Estimated by a model fitted to DFT

formula  method  remark  work of separation (WoS) [J/m²]
hexagonal Ru(10-10)/rhombohedral AlF3(11-20) interface  ML-estimated r2SCAN+rVV10  this method failed a lab check: work of separation  0.62
orthorhombic ScAlN2(010) [wurtzite (10-10)]/rhombohedral NaHF2(01-12) interface  ML-estimated r2SCAN+rVV10  -  1.46
P6/mmm LaCu2(10-11) on P21/c La2Si2O7(001)  ML-estimated r2SCAN+rVV10  this method failed a lab check: work of separation  1.12
cubic HfN(100)/tetragonal Ta4N5(001) interface  ML-estimated r2SCAN+rVV10  -  4.6